Input parameters for La3Eu2P3O15: ML-estimated Poisson's ratio = 0.30